ML estimates for possibly hypothetical materials

ML-r2SCAN run on ScMg2Pd2Ga (Pmc21) finished: estimated band gap = 0.00 eV
ML-r2SCAN+rVV10 with HSE06 band edges run on Ba3In2O6(001)/Sr3P2O8(0001) junction finished: valence offset (film less substrate) = 1.01 eV
ML-r2SCAN run on As-doped Cu at 450 K finished: free energy of segregation to grain boundaries = -0.63 eV
ML-HSE06 + spin-orbit coupling run on junction between Al0.5Ga0.5As and Al0.0625Ga0.9375As0.625Sb0.375 grown on Al0.5Ga0.5As(001) (remark: this method failed a lab check) finished: electron barrier from the first layer into the second = -0.21 eV
ML-HSE06 run on melt-quenched amorphous Sr-Si-Ta-O-N (cation ratio Sr:Si:Ta = 67:25:8, N/(N+O) = 0.1) (remark: a learned potential made the glass) finished: estimated gap with tail states = 3.98 eV
ML-r2SCAN run on BaGe2O4 (Pna2_1), at T = 300 K finished: isotopically pure lattice thermal conductivity = 2.64 W/(m K)
ML-r2SCAN run on I in Ag at 650 K finished: free energy of segregation to grain boundaries = -0.62 eV
ML-r2SCAN run on Ca4AgCuO6 (Cmcm) finished: electron effective mass = 2.39 m_e